a film of monoclinic CuNbO3(110) on orthorhombic KCuO2(010), lattice match 2 was studied in ML-r2SCAN+rVV10 (remark: this method failed a lab check), where its ideal work of separation (W_sep) equals 0.42 J m⁻². I4/mmm BaO2(001) on Fm-3m CaS(100) was studied in ML-r2SCAN+rVV10 (remark: this method failed a lab check), where its ideal work of separation (W_sep) equals 0.53 J m⁻². Within ML-r2SCAN+rVV10, Pm-3m CoGa(110) on F-43m ZnS(110) (remark: this method failed a lab check) is found to have an ideal work of separation (W_sep) of 1.09 J m⁻². a film of cubic YSb(100) on trigonal HfS2(0001) was studied in ML-r2SCAN+rVV10 (remark: this method failed a lab check), where its ideal work of separation (W_sep) equals 0.44 J m⁻². Within ML-r2SCAN+rVV10, a film of cubic Nb3Ge(100) on orthorhombic Ta3N5(110) (remark: this method failed a lab check) is found to have an ideal work of separation (W_sep) of 3.08 J m⁻². Fm-3m TbTe(100) on Pmmn Cu3Ge(001), fit 2 was studied in ML-r2SCAN+rVV10 (remark: this method failed a lab check), where its ideal work of separation (W_sep) equals 1.45 J m⁻². a film of β-K2SO4(001) on cubic CdTe(110) was studied in ML-r2SCAN+rVV10 (remark: this method failed a lab check), where its ideal work of separation (W_sep) equals 0.23 J m⁻². Within ML-r2SCAN+rVV10, a film of orthorhombic BaZnF4(010) on orthorhombic LaFeO3(100) (remark: this method failed a lab check) is found to have an ideal work of separation (W_sep) of 0.91 J m⁻². a film of orthorhombic Al4CO4(110) on cubic Sc2O3(100) was studied in ML-r2SCAN+rVV10 (remark: this method failed a lab check), where its ideal work of separation (W_sep) equals 1.94 J m⁻². P63/mmc Ti2AlC(0001) on Fm-3m YN(100) was studied in ML-r2SCAN+rVV10 (remark: this method failed a lab check), where its ideal work of separation (W_sep) equals 2.32 J m⁻². Within ML-r2SCAN+rVV10, P6/mmm LaCu2(10-10) on I-4 BPO4(100) (remark: this method failed a lab check) is found to have an ideal work of separation (W_sep) of 1.02 J m⁻². a film of trigonal ZrS2(0001) on orthorhombic PdGe(011) was studied in ML-r2SCAN+rVV10 (remark: this method failed a lab check), where its ideal work of separation (W_sep) equals 0.62 J m⁻². a film of rhombohedral AlF3(01-12) on cubic Si(100) was studied in ML-r2SCAN+rVV10 (remark: this method failed a lab check), where its ideal work of separation (W_sep) equals 0.66 J m⁻². Within ML-r2SCAN+rVV10, I4/mcm AgAuF4(112) on R-3m Pt3Te4(0001) (remark: this method failed a lab check) is found to have an ideal work of separation (W_sep) of 0.61 J m⁻². Within ML-r2SCAN+rVV10, I41/a ZrGeO4(112) on C2/c SrGa4O7(100), fit 2 (remark: this method failed a lab check) is found to have an ideal work of separation (W_sep) of 2.10 J m⁻². a film of cubic CaF2(111) on cubic TiC(100), lattice match 2 was studied in ML-r2SCAN+rVV10 (remark: this method failed a lab check), where its ideal work of separation (W_sep) equals 0.67 J m⁻². Within ML-r2SCAN+rVV10, a film of hexagonal Sc5Si3(10-10) on hexagonal AuSn(0001) (remark: this method failed a lab check) is found to have an ideal work of separation (W_sep) of 2.96 J m⁻². a film of orthorhombic perovskite NaMgF3(010) on trigonal SrMg2N2(0001) was studied in ML-r2SCAN+rVV10 (remark: this method failed a lab check), where its ideal work of separation (W_sep) equals 1.26 J m⁻². C2/m CuAl(001) on P6322 CaTa4O11(10-12) was studied in ML-r2SCAN+rVV10 (remark: this method failed a lab check), where its ideal work of separation (W_sep) equals 1.51 J m⁻². P63/mmc Nd(0001) on F-43m GaP(110), fit 3 was studied in ML-r2SCAN+rVV10 (remark: this method failed a lab check), where its ideal work of separation (W_sep) equals 2.35 J m⁻². Pnma Ni3B(001) on P21/c LaVO4(010) was studied in ML-r2SCAN+rVV10 (remark: this method failed a lab check), where its ideal work of separation (W_sep) equals 1.27 J m⁻². Fm-3m Na2O(110) on Fd-3m LaRh2(100) was studied in ML-r2SCAN+rVV10 (remark: this method failed a lab check), where its ideal work of separation (W_sep) equals 1.75 J m⁻². Within ML-r2SCAN+rVV10, a film of B2 TiTc(110) on cubic Mg3NF3(100) (remark: this method failed a lab check) is found to have an ideal work of separation (W_sep) of 1.39 J m⁻². Within ML-r2SCAN+rVV10, a film of orthorhombic RuB2(001) on rhombohedral GeSb2Te4(0001) (remark: this method failed a lab check) is found to have an ideal work of separation (W_sep) of 1.43 J m⁻². a film of rhombohedral Ni3Se2(01-12) on cubic K2Se(111) was studied in ML-r2SCAN+rVV10 (remark: this method failed a lab check), where its ideal work of separation (W_sep) equals 0.38 J m⁻². a film of cubic Pd13Te3(100) on cubic Si(110), lattice match 2 was studied in ML-r2SCAN+rVV10 (remark: this method failed a lab check), where its ideal work of separation (W_sep) equals 3.56 J m⁻². Within ML-r2SCAN+rVV10, a film of trigonal SrMg2Sb2(0001) on monoclinic As2Te3(100) (remark: this method failed a lab check) is found to have an ideal work of separation (W_sep) of 0.38 J m⁻². Within ML-r2SCAN+rVV10, a film of cubic SrTiO3(110) on monoclinic Hf2Te(001) (remark: this method failed a lab check) is found to have an ideal work of separation (W_sep) of 1.27 J m⁻². Within ML-r2SCAN+rVV10, C2/c Ta2O5(110) on R-3m CuAlO2(01-12) (remark: this method failed a lab check) is found to have an ideal work of separation (W_sep) of 1.03 J m⁻². a film of body-centered tetragonal In(001) on tetragonal Ni3P(110) was studied in ML-r2SCAN+rVV10 (remark: this method failed a lab check), where its ideal work of separation (W_sep) equals 1.87 J m⁻². P21 HfZrO4(001) [ferroelectric hafnia (100)] on R-3m Sb2Te2Se(0001) was studied in ML-r2SCAN+rVV10 (remark: this method failed a lab check), where its ideal work of separation (W_sep) equals 0.31 J m⁻². Within ML-r2SCAN+rVV10, a film of C49 ZrSi2(001) on α-BiNbO4(010) (remark: this method failed a lab check) is found to have an ideal work of separation (W_sep) of 1.00 J m⁻².